Machine-learning estimates, not calculations

compound; theory; remark; interfacial work of separation [J m-2]
NiAl(110) on top of BaNb7O9(001); estimated r²SCAN+rVV10; -; 1.4
PaAs2(001) on top of CaZn2As2(10-11); estimated r²SCAN+rVV10; this method failed a lab check: work of separation; 0.88
Ti8C5(01-12) on top of Cu2ZnGeTe4(100); estimated r²SCAN+rVV10; this method failed a lab check: work of separation; 1.73
HoS(100) on top of Ti2GaN(0001); estimated r²SCAN+rVV10; -; 2.35
Pm-3m YZn(110) on Pm-3m YB6(111); estimated r²SCAN+rVV10; -; 2.31
Sn(100) on Si2N2O(110) (sinoite structure); estimated r²SCAN+rVV10; this method failed its lab check; 1.08
RuTe2(110) on top of CdF2(110); estimated r²SCAN+rVV10; -; 0.72
LuPd(110) on top of Co2AlSi2(0001); estimated r²SCAN+rVV10; -; 3.25
CaAg(010) on top of Co2Si(001); estimated r²SCAN+rVV10; -; 2.28
P63/mmc Lu(0001) on Pm-3n Mo3Ge(111); estimated r²SCAN+rVV10; -; 3.97
Ti3O(10-11) on top of YNi2(100); estimated r²SCAN+rVV10; -; 3.67
Nb3Ge(110) on top of cubic C(100); estimated r²SCAN+rVV10; this method failed a lab check: work of separation; 4.53
Co2Si(101) on top of YbSi2(10-11); estimated r²SCAN+rVV10; -; 3.43
Fm-3m LiF(100) on I41/a SrZnF4(001); estimated r²SCAN+rVV10; -; 0.56
MgSe2(100) on top of Hg3S2Cl2(100); estimated r²SCAN+rVV10; -; 0.97
BaNb7O9(001) on top of tetragonal YSi2(001); estimated r²SCAN+rVV10; -; 0.97
TiGe2(010) on top of Y2C(0001); estimated r²SCAN+rVV10; -; 2.39
Nb(100) on top of Pm(0001); estimated r²SCAN+rVV10; -; 2.9
I23 Bi12GeO20(100) on P42/nmc ZrO2(001); estimated r²SCAN+rVV10; -; 1.36
Mo3Si(100) on top of Cs2TeCl6(100); estimated r²SCAN+rVV10; this method failed a lab check: work of separation; 0.46
Ni3Sn4(100) on top of MgGeP2(110); estimated r²SCAN+rVV10; this method failed a lab check: work of separation; 2.04
Fm-3m Pd(110) on Imma BaPbO3(121); estimated r²SCAN+rVV10; this method failed a lab check: work of separation; 1.92
SrMoO4(101) on top of RbF(100); estimated r²SCAN+rVV10; -; 0.47
V3B2(100) on top of TaNi2(001); estimated r²SCAN+rVV10; -; 5.26
NiSb(10-11) on top of Al(100); estimated r²SCAN+rVV10; -; 3
As(0001) on top of Bi2Te3(0001); estimated r²SCAN+rVV10; this method failed a lab check: work of separation; 0.26
Pd(111) on Ta-ended TaN(0001) (tungsten carbide structure); estimated r²SCAN+rVV10; this method has passed no lab check, and failed one on pairs that react; 5.66
P63/mcm Ti5Si3(10-10) on Pnma Ni2Ge(001); estimated r²SCAN+rVV10; -; 4.78
Cu(110) on top of Lu2Ti2O7(110); estimated r²SCAN+rVV10; this method failed a lab check: work of separation; 1.14
hexagonal NbN(10-10) on top of PbTe(100); estimated r²SCAN+rVV10; this method failed a lab check: work of separation; 0.52
interface between Pt(001) and WC-terminated W2C(110) (ζ-Fe2N structure); estimated r²SCAN+rVV10; this method has passed no lab check, and failed one on pairs that react; 4.78
HoMg(110) on top of NaF(100); estimated r²SCAN+rVV10; this method failed a lab check: work of separation; 0.53